Rough figures, taken from calculations and perturbed at random

Q: What does approximate HSE06 give for a vacancy of O next to interstitial H in ferroelectric orthorhombic HfO2 (remark: the atom fills the vacancy)?
A: The binding energy (positive if they attract) (v_O(0) + H_i(+1) → v_O–H_i(+1)) is 2.78 eV.